{"compound": "Am2MgWO6", "space_group": "I4/m", "method": "ML-DFT (r2SCAN)", "estimated band-gap energy [eV]": 0.00}
{"compound": "Cs3RbCa3ZnF12", "space_group": "Cmcm", "method": "ML-DFT (r2SCAN)", "estimated band-gap energy [eV]": 6.23}
{"compound": "CoRh5Pt6", "space_group": "Immm", "method": "ML-DFT (r2SCAN)", "estimated band-gap energy [eV]": 0.00}
{"compound": "Ba3Cu4As4", "space_group": "Immm", "method": "ML-DFT (r2SCAN)", "estimated band-gap energy [eV]": 0.00}